# ML estimates for possibly hypothetical materials

With ML-r²SCAN+U, we obtain for a monoclinic O4 Sn1 Te1(111) slab (space group P2/c) (from the bulk band edges) an ionisation energy of 6.60 eV.

Calculations on the (-111) surface of AuSO4 (space group P-1) (from the bulk band edges) with ML-DFT-r2SCAN yield an ionisation energy of 7.38 eV.

Calculations on a monoclinic Ca2 Li3 Pa1 S6(111̄) slab (space group C2/m) (from the bulk band edges) with ML-DFT-r2SCAN yield an ionisation energy of 5.58 eV.

Calculations on a cubic Gd2 O7 Te2(100) slab (space group Fd3̄m) (from the bulk band edges) with ML-DFT-r2SCAN yield an ionisation energy of 4.12 eV.

Calculations on a monoclinic Hf4 La2 O11(001) slab (space group P2₁/c) (from the bulk band edges) with ML-DFT-HSE06 yield an ionisation energy of 7.18 eV.

Calculations on a monoclinic Cl6 Na3 Y1(101) slab (space group P2₁/c) (from the bulk band edges) with ML-DFT-HSE06 yield an ionisation energy of 8.53 eV.

Calculations on the (10-11) surface of Sc6WO12 (space group R-3) (from the bulk band edges) with ML-DFT-r2SCAN yield an ionisation energy of 7.23 eV.

Calculations on a hexagonal Cl2 Sn1(112̄0) slab (space group P6₂22) (from the bulk band edges) with ML-r²SCAN+U yield an ionisation energy of 6.39 eV.

Calculations on a trigonal Al1 F6 Li1 Pd1(101̄0) slab (space group P3̄1c) (from the bulk band edges) with ML-DFT-r2SCAN yield an ionisation energy of 7.85 eV.

Calculations on a triclinic Ca4 La1 O10 Sm3(21̄1) slab (space group P1̄) (from the bulk band edges) with ML-DFT-r2SCAN (remark: 4f levels left out) yield an ionisation energy of 4.80 eV.

With ML-DFT-HSE06, we obtain for a monoclinic Co1 Nb2 O6(010) slab (space group C2/m) (from the bulk band edges) an ionisation energy of 7.45 eV.

Calculations on a tetragonal S1 V1(211) slab (space group I4/mmm) (from the bulk band edges) with ML-DFT-HSE06 yield an ionisation energy of 5.27 eV.

Calculations on a rhombohedral S3 Sc1 Sn1(0001) slab (space group R3) (from the bulk band edges) with ML-DFT-HSE06 yield an ionisation energy of 5.68 eV.

Calculations on a monoclinic Mg2 Mn1 O8 P2(010) slab (space group P2₁/c) (from the bulk band edges) with ML-DFT-r2SCAN yield an ionisation energy of 6.23 eV.

With ML-DFT-HSE06, we obtain for an orthorhombic Cr1 S10 Y5 Zn1(100) slab (space group Pna2₁) (from the bulk band edges) an ionisation energy of 5.99 eV.

Calculations on an orthorhombic Ca4 N4 Zr1(001) slab (space group Pnma) (from the bulk band edges) with ML-DFT-HSE06 yield an ionisation energy of 2.63 eV.

Calculations on an orthorhombic Cr1 K2 O4(100) slab (space group Pnma) (from the bulk band edges) with ML-DFT-r2SCAN yield an ionisation energy of 6.10 eV.

With ML-DFT-HSE06, we obtain for the (110) surface of Ba3TlSe4Cl (space group I4/mcm) (from the bulk band edges) an ionisation energy of 5.74 eV.

With ML-r²SCAN+rVV10, we obtain for a monoclinic As3 La1 S6(102̄) slab (space group P2₁/m) (from the bulk band edges) an ionisation energy of 5.47 eV.

With ML-DFT-HSE06, we obtain for a cubic Nd1 O6 Y3(100) slab (space group Ia3̄) (from the bulk band edges) (remark: 4f levels left out) an ionisation energy of 5.71 eV.

Calculations on a trigonal Bi1 Fr2 Ga1 O4(011̄6) slab (space group P3m1) (from the bulk band edges) with ML-DFT-HSE06 yield an ionisation energy of 5.05 eV.

Calculations on a monoclinic Ba1 Bi2 O4(100) slab (space group C2/m) (from the bulk band edges) with ML-r²SCAN+rVV10 yield an ionisation energy of 4.80 eV.

With ML-DFT-r2SCAN, we obtain for an orthorhombic Al8 Ge1 O14(001) slab (space group Pmc2₁) (from the bulk band edges) an ionisation energy of 8.32 eV.

Calculations on a tetragonal Al1 Mg2 N1 O2(112) slab (space group I4/mmm) (from the bulk band edges) with ML-DFT-HSE06 yield an ionisation energy of 4.95 eV.

With ML-DFT-HSE06, we obtain for the (0001) surface of AuIrSe2 (space group R-3m) (from the bulk band edges) an ionisation energy of 5.72 eV.

With ML-DFT-HSE06, we obtain for an orthorhombic N3 Sb1 Zn2(100) slab (space group Cmc2₁) (from the bulk band edges) an ionisation energy of 6.13 eV.

Calculations on a triclinic C1 Li1 Na1 O3(011) slab (space group P1) (from the bulk band edges) with ML-DFT-r2SCAN yield an ionisation energy of 5.41 eV.

With ML-DFT-r2SCAN, we obtain for a trigonal Nd2 O2 Te1(011̄1) slab (space group P3̄m1) (from the bulk band edges) (remark: 4f levels left out) an ionisation energy of 4.40 eV.

Calculations on the (110) surface of Mg2WMoN4 (space group Pmmn) (from the bulk band edges) with ML-DFT-HSE06 yield an ionisation energy of 3.58 eV.

With ML-DFT-r2SCAN, we obtain for a monoclinic ordered Mg₀.₈Cd₀.₂S(010) slab (space group Cm) (from the bulk band edges) an ionisation energy of 6.60 eV.

With ML-DFT-r2SCAN, we obtain for the (110) surface of Cu2UTeO7 (space group Ama2) (from the bulk band edges) an ionisation energy of 6.41 eV.

With ML-DFT-HSE06, we obtain for a monoclinic O8 Pt1 Se2(010) slab (space group C2/m) (from the bulk band edges) an ionisation energy of 9.58 eV.